Rough figures, taken from calculations and perturbed at random.

The table lists the approximate DFT-HSE06 migration barrier (along [0 0 1]) for interstitial S (S_i) diffusion in polar orthorhombic hafnium(IV) oxide (Pca2_1, q = +2) as 1.1 eV.
The migration barrier (in all three dimensions) for interstitial Ti (Ti_i) diffusion in zincblende zinc monosulfide (F-43m, q = +1, unpaired electrons: 3) (remark: If the spin changes on the way, to 1 unpaired electrons, the barrier in r2SCAN could be as low as 1.22 eV; If the spin changes on the way, to 1 unpaired electrons, the barrier in HSE06 could be as low as 1.34 eV), according to approximate DFT-r2SCAN, is 1.6 eV.
The migration barrier (in all three dimensions) for interstitial Zn (Zn_i) diffusion in zincblende gallium monoarsenide (F-43m, q = 0), according to approximate DFT-HSE06, is about 1.84 eV.
Evaluating the migration barrier (along [1 0 0]) for Ag migration by the interstitial mechanism in HfZrO4 (Pc, ordered ferroelectric, charge +2, unpaired electrons: 1) with approximate DFT-HSE06 gives 1.53 eV.
The approximate DFT-r2SCAN data give the migration barrier (within the (0 0 1) plane) for diffusion of the N_S-v_S complex in bulk 2H-tungsten(IV) sulfide (P6_3/mmc, q = -1) as about 3.26 eV.
In this work, the migration barrier (within the (0 0 1) plane) for interstitial La (La_i) diffusion in bulk 2H-tungsten(IV) selenide (P6_3/mmc, q = +3) (remark: r2SCAN's barrier changed by -0.38 eV from the smaller supercell to the larger, so it may not be converged in the cell's size) at the approximate DFT-HSE06 level is 1.60 eV.
For Fe migration by the vacancy mechanism in InP (F-43m, zinc-blende, on In's site, paired with a vacancy of In, charge -3, unpaired electrons: 5), the approximate DFT-r2SCAN migration barrier (in all three dimensions) is 1.48 eV.
Q: What is the approximate DFT-HSE06 migration barrier (within the (0 0 1) plane) for diffusion of the Bi_Si-v_Si complex in 4H-carborundum (P6_3mc, q = -2, unpaired electrons: 1)? A: 3.13 eV.
For interstitial Mn (Mn_i) diffusion in zincblende boron monoarsenide (F-43m, q = +1, unpaired electrons: 4), we find the approximate DFT-r2SCAN migration barrier (in all three dimensions) to be about 1.8 eV.
In approximate DFT-r2SCAN, the migration barrier (along [0 1 0]) associated with interstitial He (He_i) diffusion in θ-aluminum(III) oxide (C2/m, q = 0) is 0.7 eV.
For a system consisting of Si migration by the interstitial mechanism in GeO2 (P42/mnm, rutile, charge +2) (remark: At the lowest form or the saddle a carrier is only weakly bound, and spreads over much of the supercell), the approximate DFT-HSE06 migration barrier (along [0 0 1]) is 1.8 eV.
